Estimates from a network trained on simulations (not simulated directly).

formula, space group, system, method, remark, result
Co2RhAl3(0 0 1), "P4/mmm, No. 123", -, ML-r2SCAN, -, E_vac − E_F 4.27 eV
β-(AlxGa1−x)2O3 (x = 0.375)–β-(AlxGa1−x)2O3 (x = 0.625) heterointerface (substrate: β-In0.25Ga1.75O3(−201)), -, -, an ML model of a dielectric-dependent hybrid+SOC, this method failed a lab check, E_v(β-Al0.75Ga1.25O3) - E_v(β-Al1.25Ga0.75O3) 0.16 eV
TiZr4C5, I4/m, -, ML-r2SCAN, -, modulus of rigidity (G) 174 GPa
YS/diamond(111), -, -, ML-r2SCAN with HSE06 band edges, this method failed a lab check, φ_Bn 4.24 eV
AgBe2InSe4, "I-42m, No. 121", missing indium atom, ML-HSE06, further charges may be stable, (0/-) charge transition level above the VBM 0.75 eV
Sc4AuSbN, "Cmcm, No. 63", -, ML-r2SCAN, -, modulus of rigidity (G) 53 GPa
Pr2ZrSe5, "Pnma, No. 62", -, ML-r2SCAN, -, direction-averaged coefficient of linear thermal expansion (CLTE) at 300 K 12.5 ×10⁻⁶ K⁻¹
CaSnO3–SrHfO3 heterointerface (substrate: GdScO3(001)), -, -, an ML model of a dielectric-dependent hybrid+SOC, this method failed a lab check, E_v(CaSnO3) - E_v(SrHfO3) -0.31 eV
Si0.625Ge0.375/Si0.9375Sn0.0625 on Ge(110), -, -, ML-HSE06+SOC, this method failed a lab check, E_c(Si0.9375Sn0.0625) - E_c(Si0.625Ge0.375) -0.15 eV
NiGeO4(3 0 1), "Pnma, No. 62", from the bulk band edges, ML-HSE06, -, ionization potential (IP) 9.00 eV
germanium oxide (GeO2), "I41/amd, No. 141", "(1 0 1)-oriented surface, from the bulk band edges", ML-r2SCAN, -, ionization potential (IP) 8.57 eV
Be2FeTiO5, P42/m, -, ML-r2SCAN+U, -, electron band mass 2.9 m₀
Be2Bi3B3WO14, P63, -, ML-r2SCAN, -, ε_∞ 4.64
calcia (CaO), "Fm-3m, No. 225", "(1 1 0)-oriented surface, from the bulk band edges", ML-r2SCAN, -, ionization potential (IP) 4.42 eV
amorphous As61Sn24Hf15 oxide, -, -, ML-r2SCAN, a learned potential made the glass, ε_s 10.4
Cd(0001) on Si2N2O(010) (sinoite structure), -, -, ML-r2SCAN+rVV10 with HSE06 band edges, -, φ_Bn 4.14 eV
amorphous As32Sb17Ge5Te46, -, -, ML-r2SCAN+rVV10, a learned potential made the glass, elastic modulus (E) 21.8 GPa
aluminium (Al), "P63/mmc, No. 194", dilute solid solution of tantalum, ML-r2SCAN, -, E_sol relative to the pure solute element -0.54 eV
Yb2Co3O8, C2, (101) surface, ML-r2SCAN, -, *OOH adsorption energy ΔE from r2SCAN 3.39 eV
LaFe4Si2(0001), "R-3m, No. 166", -, ML-r2SCAN, -, E_vac − E_F 2.29 eV
Ba3Ge6O12N2, "P-3, No. 147", -, ML-r2SCAN, -, modulus of rigidity (G) 35.5 GPa
Na2LiTaNb2O6, "P-6m2, No. 187", T/K = 300, ML-r2SCAN, -, lattice thermal conductivity without isotope scattering 21.2 W m-1 K-1
Sc2Te3(001) (Fddd)/MoTe2(0001) (P63/mmc) heterostructure, -, -, ML-r2SCAN+rVV10 with HSE06 band edges, -, E_v(Sc2Te3) - E_v(MoTe2) 0.63 eV
Br impurity in Ag at T = 500 K, -, -, ML-r2SCAN, -, grain boundary segregation free energy -0.55 eV
P63/mmc Hf(10-11) on P63/mmc Ti3AlC2(0001), -, -, ML-r2SCAN+rVV10, this method failed a lab check, ideal work of separation 3.98 J m⁻²
amorphous Si0.8Y0.2O1.6N0.2, -, -, ML-HSE06, a learned potential made the glass, estimated E_g including tail states 5.03 eV
Sc4P6N12Se, "I-43m, No. 217", -, ML-HSE06, -, ε_∞ 4.80
Sr4Sn4SbAs7, F-43m, (331) surface, ML-r2SCAN, -, specific surface energy 0.51 J m⁻²
"amorphous Ga2O3-La2O3-Al2O3 (21 mol% La2O3 and 17 mol% Al2O3, balance Ga2O3)", -, -, ML-r2SCAN, a learned potential made the glass, ε_s 13.7
Sc3Al3Ir2Se12, Cmc21, -, ML-r2SCAN+rVV10, -, "average lattice thermal conductivity κ_L at 300 K without isotope scattering (Boltzmann transport equation, r2SCAN) 2.69 W m-1 K-1"
LaY(AsO4)2(1 1 0), "I-4, No. 82", -, ML-r2SCAN+rVV10, -, specific surface energy 1.33 J m⁻²
Zr2Nb7Ir6Pd3, Immm, -, ML-r2SCAN, -, bulk modulus K 232 GPa